Calculated results with some random noise added

At the approximate HSE06 level, the C-H pair (C_O–H_i) in ferroelectric orthorhombic hafnium oxide shows a complex binding energy (C_O′′ + H_i′ -> (C_O–H_i)′′′, positive = bound) of -0.18 eV.

At the approximate HSE06 level, C on Al's site next to Cl on O's site in α-Al2O3 (R-3c) (remark: C_Al–Cl_O(-3) has rearranged away from the named sites; C_Al–Cl_O can rearrange into a lower defect; the host may rearrange around C_Al(-3)) shows a complex binding energy (C_Al′′′ + Cl_O• + e⁻ -> (C_Al–Cl_O)′′′, positive = bound) of 4.75 eV.

According to approximate HSE06, the Mg-Mg pair (Mg_Si–Mg_Si) in 4H-silicon carbide (P63mc) (remark: Mg_Si–Mg_Si can rearrange into a lower defect) has a complex binding energy (Mg_Si× + Mg_Si• -> (Mg_Si–Mg_Si)•, positive = bound) of 0.4 eV.